A fitted model's guesses (not simulated directly)

[ML-r2SCAN and r2SCAN+rVV10] Tl3Ag3Te2S7 in P31m: frequency of the highest polar LO mode = 355 cm⁻¹
[ML-r2SCAN+U and HSE06] MoMn3K2F15 in Pnma: frequency of the highest polar LO mode = 693 cm⁻¹
[ML-DFT-r2SCAN] NaZr2As3O12 in R-3c: frequency of the highest polar LO mode = 1010 cm⁻¹
[ML-DFT-r2SCAN] orthorhombic Nb2BaO6 in C222_1: frequency of the highest polar LO mode = 898 cm⁻¹
[ML-DFT-r2SCAN] WNa6N4 in P4_2/nmc: frequency of the highest polar LO mode = 827 cm⁻¹
[ML-r2SCAN and r2SCAN+rVV10] Sc3BiTe6 in P-4n2: frequency of the highest polar LO mode = 252 cm⁻¹
[ML-r2SCAN+rVV10 and HSE06] NiCu3Cr6BO18F11 in C2/m: frequency of the highest polar LO mode = 1149 cm⁻¹
[ML-DFT-r2SCAN] Ti2Pb3O7 in Cmc2_1: frequency of the highest polar LO mode = 790 cm⁻¹
[ML-DFT-r2SCAN] CdSbP in I2_12_12_1: frequency of the highest polar LO mode = 345 cm⁻¹
[ML-r2SCAN+U and HSE06] Cr2SrO4 in Pmmn: frequency of the highest polar LO mode = 696 cm⁻¹
[ML-r2SCAN and r2SCAN+rVV10] NbO2Cl2 in C2/m: frequency of the highest polar LO mode = 1182 cm⁻¹
[ML-DFT-r2SCAN] Sr3Te2O9 in P6_3/mmc: frequency of the highest polar LO mode = 791 cm⁻¹
[ML-DFT-r2SCAN] AlScPo3Ge2O16 in C2/m: frequency of the highest polar LO mode = 779 cm⁻¹
[ML-r2SCAN and r2SCAN+rVV10] K4Ru2OI10 in I4/mmm: frequency of the highest polar LO mode = 651 cm⁻¹
[ML-DFT-r2SCAN] SrSiSn4P6O26 in P2/c: frequency of the highest polar LO mode = 1273 cm⁻¹
[ML-r2SCAN+rVV10 and r2SCAN] YSbSe3 in F-43m: frequency of the highest polar LO mode = 222 cm⁻¹
[ML-r2SCAN+rVV10 and r2SCAN] Cd3Te2S in P31m: frequency of the highest polar LO mode = 273 cm⁻¹
[ML-r2SCAN+rVV10 and r2SCAN] ordered GaSb0.5As0.5 in P-4m2: frequency of the highest polar LO mode = 257 cm⁻¹
[ML-DFT-r2SCAN] Ti4Zr4SrBa7O24 in P4mm: frequency of the highest polar LO mode = 785 cm⁻¹
[ML-r2SCAN+U and HSE06] AlLiN2O7 in C2: frequency of the highest polar LO mode = 1611 cm⁻¹
[ML-DFT-r2SCAN] BaCa3(O2)4 in P2/c: frequency of the highest polar LO mode = 892 cm⁻¹
[ML-r2SCAN and r2SCAN+rVV10] CuGeSe3 in C2/m: frequency of the highest polar LO mode = 302 cm⁻¹
[ML-DFT-r2SCAN] La2WO6 in I-42m: frequency of the highest polar LO mode = 902 cm⁻¹
[ML-r2SCAN+rVV10 and r2SCAN] RhC2N2H4S in P-1: frequency of the highest polar LO mode = 3385 cm⁻¹
[ML-r2SCAN and r2SCAN+rVV10] V2La7Te7N7O47 in Cmce: frequency of the highest polar LO mode = 1516 cm⁻¹
[ML-r2SCAN+rVV10 and r2SCAN] Sn2ZnBeAs4 in Cmcm: frequency of the highest polar LO mode = 529 cm⁻¹
[ML-r2SCAN+rVV10 and r2SCAN] Al2Te5 in Cc: frequency of the highest polar LO mode = 362 cm⁻¹
[ML-r2SCAN and r2SCAN+rVV10] La2Se2O in Pnma: frequency of the highest polar LO mode = 464 cm⁻¹
[ML-r2SCAN+rVV10 and r2SCAN] Ga2Ag2Te3Se in C2: frequency of the highest polar LO mode = 240 cm⁻¹
[ML-r2SCAN+U and PBEsol+U] Ca2ReO4 in I4/mmm: frequency of the highest polar LO mode = 812 cm⁻¹
[ML-DFT-r2SCAN] TiBaTeO6 in P312: frequency of the highest polar LO mode = 726 cm⁻¹
[ML-DFT-r2SCAN] Zr2CaSrS6 in Imm2: frequency of the highest polar LO mode = 407 cm⁻¹